Estimates from a network trained on simulations (not simulated directly).

[ML-r²SCAN] YIn2(BO3)3 (space group C2/c), neutral point defect V_O, O-rich regime: ΔEf = 5.6 eV
[ML-r²SCAN] Hf11N12 (space group R-3m), neutral point defect V_N, N-rich regime: ΔEf = 3.2 eV
[ML-r²SCAN] Ti8BN2 (space group C2/m), neutral point defect V_N, N-rich regime: ΔEf = 4.7 eV
[ML-r²SCAN] freieslebenite AgPbSbS3, neutral point defect V_S, S-rich regime: ΔEf = 1.5 eV
[ML-r²SCAN] Lu3Ru3O11 (space group I4/mmm), neutral point defect V_O, O-rich regime: ΔEf = 3.0 eV
[ML-r²SCAN] La2CoAuN (space group P4/mmm), neutral Au vacancy, Au-rich: ΔEf = 1.7 eV
[ML-r²SCAN] TlAgSr2Se4 (space group I-4), neutral Tl vacancy, Tl-rich: ΔEf = 2.6 eV
[ML-r²SCAN] CuTh2N3 (space group Immm), neutral point defect V_N, N-rich regime: ΔEf = 1.7 eV
[ML-r²SCAN] ZnSiAsP (space group I212121), neutral point defect V_Zn, Zn-rich regime: ΔEf = 3.0 eV
[ML-r²SCAN] Ag3ZnGa7 (space group C2/m), neutral Zn vacancy, Zn-rich: ΔEf = 0.4 eV
[ML-r²SCAN] TiSi (space group P4/mmm), neutral Si vacancy, Si-rich: ΔEf = 1.1 eV
[ML-r²SCAN] Ba2Zn3 (space group Cmcm), neutral Zn vacancy, Zn-rich: ΔEf = 0.4 eV
[ML-r²SCAN] AgCuVO4 (space group Imma), neutral point defect Vac_Cu, Cu-rich regime: ΔEf = 2.3 eV
[ML-r²SCAN] Ni2RuIrO6 (space group C2/m), neutral O vacancy, O-rich: ΔEf = 3.4 eV
[ML-r²SCAN] Al2AuRh5 (space group I4/mmm), neutral point defect V_Al, Al-rich regime: ΔEf = 3.6 eV
[ML-r²SCAN] Ca3SbN (space group Pnma), neutral point defect V_Ca, Ca-rich regime: ΔEf = 3.4 eV